Compound & Space group & Theory & Surface energy [J/m2] \\
\hline
(10-14) CePt$_{5}$Sb surface & R-3, #148 & ML-DFT (r2SCAN) & 1.25 \\
(01-12) InF$_{3}$ surface & R-3c, #167 & ML-r²SCAN+rVV10 & 0.86 \\